Machine-learning estimates (not simulated directly).

We ran ML-r²SCAN+U on Sc3MoO7 (C2221) and found that its estimated gap slope with log volume is 0.23 eV. We ran ML-r²SCAN+U on In2Fe6CoSnIr3O24 (R3) and found that its estimated gap slope with log volume is 0.78 eV. When tetragonal In₂Se₅ (I4/m) is calculated with ML-r²SCAN+rVV10, the estimated gap slope with log volume is 0.33 eV. We ran ML-r²SCAN+rVV10 on trigonal AgP₂ScSe₆ (P3̄1c) and found that its estimated gap slope with log volume is 1.90 eV. When tetragonal AuF₆MgNi (I4/mmm) is calculated with ML-DFT (r2SCAN), the estimated gap slope with log volume is 1.27 eV. When monoclinic Bi₅Nb₂O₁₂ (C2/m) is calculated with ML-DFT (r2SCAN), the estimated gap slope with log volume is 0.85 eV. We ran ML-DFT (r2SCAN) on orthorhombic GeNaO₄Sm (Pnma) (remark: 4f levels left out) and found that its estimated gap slope with log volume is -3.36 eV. When BaZn3O4 (Pnma) is calculated with ML-DFT (r2SCAN), the estimated gap slope with log volume is -1.74 eV. When SrLa2(CO3)4 (P-1) is calculated with ML-DFT (r2SCAN), the estimated gap slope with log volume is -5.43 eV. When monoclinic F₆Fr₂OV (Cc) is calculated with ML-r²SCAN+U, the estimated gap slope with log volume is 0.22 eV. We ran ML-r²SCAN+rVV10 on triclinic Ag₂CaGeSSe₃ (P1) and found that its estimated gap slope with log volume is 2.20 eV. When rhombohedral CdGa₄SSb₄ (R3m) is calculated with ML-r²SCAN+rVV10, the estimated gap slope with log volume is -4.93 eV. When triclinic Nb₃O₂₄Sc₁₁ (P1) is calculated with ML-DFT (r2SCAN), the estimated gap slope with log volume is -0.69 eV. We ran ML-DFT (r2SCAN) on rhombohedral Mg₃S₆Sc₂ (R3) and found that its estimated gap slope with log volume is 0.87 eV. We ran ML-r²SCAN+rVV10 on triclinic C₇H₁₂S₂O₂ (P1̄) and found that its estimated gap slope with log volume is 0.64 eV. We ran ML-DFT (r2SCAN) on CaSmCuO3Br (P4/nmm) (remark: 4f levels left out) and found that its estimated gap slope with log volume is -0.39 eV.